ML estimates for known or invented materials:

1. calcium pyrotantalate in C2/m, no. 12, O monovacancy (VO): ML-DD-RSH-CAM (remark: further charges may be stable) (+/0) donor level above the valence band 5.27 eV
2. FrZr2(AsO4)3 in R-3c: ML-r2SCAN meta-GGA static k value 10.9
3. Co1 H2 P1 S3 in R3̄, no. 148: ML-r2SCAN+U+rVV10 (remark: without LO-TO splitting) highest Γ-point phonon frequency 2421 cm-1
4. Ca2FeO3Br in P4/nmm, (001) surface, from the bulk band edges: ML-HSE06 hybrid DFT ionization potential 7.44 eV